Estimated by a model fitted to DFT

| compound | functional | remark | work of separation W_sep [J/m2] |
|---|---|---|---|
| body-centered cubic Li(111) deposited on tetragonal Sr4As2O(101) | ML-estimated r2SCAN+rVV10 | this method failed a lab check: work of separation | 0.9 |
| P42/n Zr3Si(100) on Pm-3m NdZn(110) | ML-estimated r2SCAN+rVV10 | - | 2.7 |
| P-62m TaN(10-10) on Pnma NiGe(011) | ML-estimated r2SCAN+rVV10 | - | 3.2 |
| cubic CsF(100) deposited on rhombohedral RbSmS2(0001) | ML-estimated r2SCAN+rVV10 | - | 0.2 |